Estimates, from a fitted model

# ML-estimated band gap E_g [eV]; ML-estimated atomic volume [Å³ per atom]; ML-estimated Debye temperature [kelvin]; ML-estimated energy of formation [eV per atom]
SrCu2AsI3 1.81 29.8 160 -0.78
Sr0.1Eu0.9In2As2 0.18 27.5 220 -0.75
Dy3NiGa0.98Al0.02S7 1.78 20.1 300 -1.71
OsP1.4Sb0.6 0.81 16.53 440 -0.41
Cu1.92N0.276S0.024O0.78 2.02 12.77 250 -0.31
CaSc2Ti3O10 3.31 11.29 640 -3.51
RbCdAsO4 3.99 16.44 270 -1.73
Cs2LiScH6 (P-3m1) 3.78 16.85 270 -0.47
Sr2InClO3 3.79 17.06 340 -2.69
Sm3P7O22 7.43 13.34 420 -2.97
Al0.11In0.89P 1.63 24.8 310 -0.39
Y2TeO2 2.18 19.02 320 -3.28
Ca2NiOs0.98Re0.02O6 0.35 11.17 430 -2.15
La3AlZnS7 3.07 23.0 290 -2.02
In0.45CuAl0.55S2 2.34 19.68 320 -0.83
NdHgSe4Ge 1.95 26.7 190 -0.98
Ba2GdGaS5 3.17 25.7 250 -2.03
Cs2Ca3(As2O7)2 4.89 16.54 330 -2.25
Ag0.94Zn0.06F 2.89 14.84 190 -1.17
Cs2Cd2.8Mg0.2S4 3.05 28.8 180 -1.07
PdGeO3 2.65 12.76 340 -1.38
Ge0.05Pb0.95Se0.9S0.1 0.27 28.2 170 -0.48
Rb2In3CuSe6 1.59 30.1 170 -0.88
Ag2SrGeTe4 (R3c) 0.88 30.2 150 -0.55